Machine-learning estimates, not calculations

We ran ML-r2SCAN+rVV10 on hexagonal Ru(0001) on a hexagonal LaGa<sub>2</sub>(0001) substrate and found that its work per unit area to separate the interface into two free surfaces is 3.85 J m-2.
We ran ML-r2SCAN+rVV10 on Pm-3m NdZn(100) on Pm-3m SrMg(111) and found that its work per unit area to separate the interface into two free surfaces is 1.76 J m-2.